# ML estimates for possibly hypothetical materials

## amorphous SiO$_{2}$/HfO$_{2}$ with a mixed-oxide dipole layer (50% Al, 50% Sc)
ML-r2SCAN meta-GGA results
remark: a learned potential made the glass; this method failed a lab check; the HfO2 is largely crystalline
threshold voltage shift: -0.018 V

## a-S$_{46}$Te$_{40}$Si$_{8}$Ge$_{6}$
ML-r²SCAN with HSE06's shift results
remark: a learned potential made the glass; this method failed a lab check
predicted E$_{Tauc}$: 0.85 eV